Estimated by a model fitted to DFT

With ML-r2SCAN+rVV10, we obtain for cubic MgAu(110)/fcc Cu(111) a work of separation of 2.53 J/m².
With ML-r2SCAN+rVV10, we obtain for cubic LaRu₂(111)/monoclinic SrAl₄O₇(100) (remark: this method failed a lab check: work of separation) a work of separation of 1.57 J/m².